Estimates, from a fitted model

# ML-estimated C_12 [GPa]; ML-estimated highest zone-centre phonon frequency [cm⁻¹]
Pd₀.₈Rh₀.₂: 166 214
O₉Pb₃PdSb₂: 74 727
TeAlFe₂: 70 355
K6SiF10: 17.8 617
Fe₀.₉Mn₀.₁Ge: 73 323
CdCsI₃: 10.0 154
SrH₂O₂: 29.1 3942
BSbO₄: 41.5 1112